Estimated by a model fitted to DFT

When hexagonal YCu5(10-10) deposited on cubic K2S(110) is calculated with estimated r2SCAN+rVV10 (remark: this method failed a lab check: work of separation), the work of separation W_sep is 0.82 J/m^2.
When hexagonal Tc(0001) deposited on cubic Rh(110) is calculated with estimated r2SCAN+rVV10, the work of separation W_sep is 4.88 J/m^2.
We ran estimated r2SCAN+rVV10 on tetragonal ZrH2(112) deposited on orthorhombic Cu3Sn(100) and found that its work of separation W_sep is 2.26 J/m^2.
When Pm-3m NdB6(111) on P63mc MoN(11-20) is calculated with estimated r2SCAN+rVV10, the work of separation W_sep is 2.75 J/m^2.